Surrogate-model predictions

Migration of interstitial arsenic in BeO (P63mc) (wurtzite, charge +1) was studied in surrogate r2SCAN, where its migration barrier equals 1.24 eV.
Within surrogate r2SCAN, interstitially diffusing Lu, q = +1 in fluorite CaF2 is found to have a long-range migration barrier of 1.67 eV.
Ru migration by the interstitial mechanism in SiGe (F-43m) (ordered zinc-blende, charge +1) was studied in ML-r2SCAN, where its hopping barrier for long-range diffusion equals 0.95 eV.
Sb interstitial in charge state +1 in tetragonal ZrO2 was studied in ML-predicted r2SCAN, where its migration barrier equals 1.27 eV.
Within ML-r2SCAN, migration of interstitial fluorine in Cu2O (Pn-3m) (cuprite, charge +1) is found to have a migration enthalpy of 0.89 eV.
Mobile interstitial Mo with charge +2 in SiC (P63mc) (4H) was studied in ML-estimated r2SCAN, where its energy barrier for diffusion (excluding formation) equals 3.03 eV.
Ta(i) [+3] in Al2O3 (θ-phase) was studied in surrogate r2SCAN, where its energy barrier for diffusion (excluding formation) equals 1.75 eV.
Within estimated r2SCAN, vacancy-mediated Zr_Ta (V_Ta partner) in TaC (rock-salt) is found to have a rate-limiting migration barrier of 5.11 eV.